Neural-network predictions for possibly hypothetical materials.

ML-r2SCAN+rVV10 with HSE06 band edges run on LiCl(100) on CuGaSe2(101), coincidence cell 2 finished: valence band step from the substrate to the film = -2.88 eV